Predictions of a model fitted to DFT for known or invented materials (not first-principles results)

At the ML-r²SCAN+rVV10 level, bilayer Nb3SBr7 (remark: this method failed a lab check) shows an energy per unit area required to separate the layers of 0.25 J m-2. According to ML-HSE06, the Co_Cu defect in CuLa3SiS7 [P6_3] (remark: further charges may be stable) has a charge-state transition level (0/1+) referenced to the VBM of 1.6 eV.